Estimated by a model fitted to DFT

yttrium oxide in Ia-3, cubic, interstitial vanadium diffusion, bixbyite, 3+ charge state
functional: surrogate r²SCAN
migration barrier: 1.88 eV

zirconia in P4_2/nmc, tetragonal, vacancy-assisted diffusion of substitutional magnesium on zirconium sites, tetragonal, 6- charge state
functional: ML-r²SCAN
migration barrier: 2.61 eV

titanium dioxide in I4_1/amd, tetragonal, F_{i} migration, anatase, 1+ charge state
functional: estimated r²SCAN
migration barrier: 1.6 eV

tantalum carbide in Fm-3m, cubic, vacancy-assisted diffusion of substitutional platinum on tantalum sites, rock-salt
functional: ML-r²SCAN
migration barrier: 4.6 eV